BeZnGe2As4 in I-4, no. 82, Cu_Be defect
functional: ML-HSE06
remark: further charges may be stable
E(0/1−) - E_VBM: 0.1 eV

BiF5 in I4/m, no. 87, Si_Bi defect
functional: ML-r2SCAN+rVV10 with HSE06 band edges
remark: further charges may be stable
E(0/1−) - E_VBM: 3.1 eV

antifluorite Be2C, Li_Be defect
functional: ML-HSE06
remark: further charges may be stable
E(0/1−) - E_VBM: 0.0 eV

kesterite copper magnesium tin selenide, Ho dopant on a Sn site
functional: ML-r2SCAN with HSE06 band edges
remark: further charges may be stable; 4f levels left out
E(0/1−) - E_VBM: 0.0 eV

CaMgGaSiAs in P3m1, no. 156, Vac_Si defect
functional: ML-r2SCAN with HSE06 band edges
remark: further charges may be stable
E(0/1−) - E_VBM: 0.3 eV

ZnIn2Se3 in P3m1, no. 156, Mg_Zn defect
functional: ML-DD-RSH-CAM
remark: further charges may be stable
E(0/1−) - E_VBM: 1.6 eV

NaVO3 in R3c, no. 161, W_V defect
functional: ML-HSE06
remark: further charges may be stable
E(0/1−) - E_VBM: 3.6 eV

InGaS3 in Cmc2_1, no. 36, Mg_In defect
functional: ML-r2SCAN+rVV10 with HSE06 band edges
remark: further charges may be stable
E(0/1−) - E_VBM: 0.5 eV